Estimated by a model fitted to DFT

[surrogate HSE06] alpha-Al2O3 (R-3c), Zr_Al-C_i complex (remark: shallow levels aren't counted): ε(-2/-3) above the valence band maximum = 7.62 eV
[ML-estimated HSE06] wurtzite GaN (P63mc), complex of In replacing a Ga atom and the N vacancy (remark: shallow levels aren't counted): transition level above valence band (+1/0) = 2.9 eV
[surrogate HSE06] cuprite Cu2O, Cl on O's site next to Si on O's site: complex binding energy with E_F at the conduction band's bottom = 0.11 eV
[ML-HSE06] C (Fd-3m), N on the C site paired with a Na_i interstitial (remark: shallow levels aren't counted): +2/+1 charge-state transition energy above the VBM = 1.48 eV
[ML-predicted HSE06] bulk 2H-MoS2, W_Mo substitutional defect as a nearest neighbour of a single Li atom replacing Mo: pair binding energy at total charge -2 = 0.04 eV
[ML-predicted HSE06] zinc-blende SiGe, Si at an interstitial site next to one Co atom in an interstitial position, an ordered alloy: charge-neutral pair binding energy = 0.87 eV
[surrogate r2SCAN] HfO2 (P21/c), mobile interstitial W, q = +6, monoclinic: long-range migration barrier = 2.43 eV
[estimated HSE06] tetragonal SrTiO3, F occupying one O site paired with Cu occupying one Ti site at nearest-neighbour distance (remark: shallow levels aren't counted): 0/-1 level below the conduction band minimum = 2.04 eV
[ML-estimated HSE06] monoclinic ZrO2 (P21/c), nearest-neighbour pair of Se occupying one O site and one Nb atom in place of a host Zr atom (remark: shallow levels aren't counted): energy of the 0/-1 transition above the valence band top = 4.31 eV
[ML-predicted HSE06] GaSb (F-43m), 0 state of Ru atom at an interstitial site, zinc-blende: migration enthalpy = 0.77 eV
[estimated r2SCAN] BeO (P63mc), Ga interstitial in the +1 charge state, wurtzite: long-range migration barrier = 0.82 eV
[surrogate HSE06] 4H-SiC, Cl at an interstitial site as a nearest neighbour of the H interstitial: complex binding energy, Cl_i(+1) + H_i(-1) → Cl_i–H_i(0) = 1.48 eV
[ML-estimated HSE06] InGaZnO4 (P2/m), O on In's site next to a vacancy of In, an ordered alloy: reaction energy gain for O_In(+1) + v_In(0) → O_In–v_In(+1) = 1.07 eV
[estimated HSE06] rhombohedral LaAlO3, mobile interstitial As with charge +5: diffusion barrier = 2.77 eV
[surrogate r2SCAN] ZnS (F-43m), Re migration by the interstitial mechanism, zinc-blende, charge +2: migration barrier = 1.07 eV
[estimated HSE06] HfZrO4 (Pc), La_Zr-Be_i pair, an ordered alloy: binding energy (positive if they attract) (La_Zr(-1) + Be_i(+2) → La_Zr–Be_i(+1)) = 0.5 eV
[ML-predicted HSE06] zinc-blende GaP, single O atom replacing P and the Co_i defect on neighbouring sites (remark: shallow levels aren't counted): ε(0/-1) − E_V = 2.2 eV
[ML-predicted HSE06] zinc-blende AlAs (F-43m), complex of chlorine replacing an arsenic atom and a chromium interstitial: binding energy (positive if they attract) (Fermi level at the conduction band's bottom) = 0.87 eV
[surrogate HSE06] α-quartz SiO2, substitutional Ca on the Si sublattice paired with a Na atom at an interstitial site: energy released by the reaction Ca_Si(-1) + Na_i(+1) → Ca_Si–Na_i(0) = 1.82 eV
[estimated HSE06] Ge-I, fluorine substituting for germanium paired with nitrogen in place of one germanium atom (remark: shallow levels aren't counted): transition level above valence band (+2/+1) = 0.24 eV
[ML-HSE06] cubic Sc2O3 (Ia-3), Fe interstitial as a nearest neighbour of one Cl atom in place of a host O atom: association energy for Cl_O(-1) + Fe_i(0) → Cl_O–Fe_i(-1) = 0.72 eV
[surrogate HSE06] bixbyite In2O3, Mg at a site normally held by In adjacent to an interstitial O atom: binding energy in the neutral charge state = 1.4 eV
[ML-HSE06] 2H-WS2, Cl_S-Y_W pair (remark: shallow levels aren't counted): 0/-1 charge-state transition energy above the VBM = 0.28 eV
[ML-estimated HSE06] zinc-blende GaAs, silicon in place of one arsenic atom beside scandium replacing a gallium atom: pair binding energy at total charge 0 = 0.04 eV